Output of a DFT surrogate for materials that may not exist (not first-principles results):

[ML-r²SCAN+rVV10] Ca₂AsI (#166): mean lattice thermal conductivity with one isotope of each element at 300 K by the Boltzmann equation in r2SCAN = 2.44 W/(m K)